Machine-learning estimates, not calculations

## P2/c GdTaO4(11-1) on Fm-3m CaO(100)
ML-predicted r²SCAN+rVV10 results
work of separation: 1.1 J/m²